{"compound": "SrTcF₆(100) surface", "space_group": "Fdd2", "system": "from the bulk band edges", "method": "ML-DFT-HSE06", "IP [eV]": 8.94}
{"compound": "La₂Sn₂O₇(100) covered by cubic ZnS(110)", "method": "ML-r²SCAN+rVV10 with HSE06 band edges", "valence band step from La₂Sn₂O₇ to ZnS [eV]": 1.45}